ML-r²SCAN predicts that Mo₂Al₃Si in P6₃/mcm has a vibrational free energy at 50 K of 49.2 meV atom⁻¹.